Properties predicted by machine learning (not calculations):

ML-r²SCAN run on intermetallic CaLa₉Y₂Mg₁₂ in P-3m1, trigonal finished: bulk modulus K = 34.4 GPa